# Surrogate-model predictions for real and hypothetical materials

At the ML-r²SCAN+rVV10 level, a stack of two YOCl monolayers (remark: this method failed a lab check) shows an energy per unit area required to separate the layers of 0.266 J/m².